Surrogate-model predictions

Formula  Space group  Case  Method  Remark  Result
beta-Si3N4  P63/m  Hf on Si's site next to interstitial vanadium (V, which isn't a vacancy)  ML-estimated HSE06  shallow levels aren't counted  transition level below conduction band (-2/-3) 0.14 eV
rutile tin dioxide  -  Sn vacancy complexed with interstitial vanadium  ML-predicted hybrid DFT (HSE06)  -  binding energy of the complex (V(Sn)^-3 + vanadium(i)^+2 -> (V(Sn)–vanadium(i))^-1, positive if bound) 6.13 eV
4H-SiC  -  Ni_i interstitial beside an extra, interstitial H atom  ML-estimated HSE06  -  binding energy (positive if they attract) (H_i(-1) + Ni_i(0) → H_i–Ni_i(-1)) 0.58 eV
baddeleyite (ZrO2)  -  Mg_Zr-Ni_Zr pair  estimated HSE06  shallow levels aren't counted  position of the 0/-1 level above the VBM 1.49 eV